# Output of a DFT surrogate for materials that may not exist

compound & space group & theory & modulus of rigidity (G) [GPa] \\
\hline
V2W7N10 (vanadium tungsten nitride) & Pmm2, no. 25 & ML-r²SCAN & 243 \\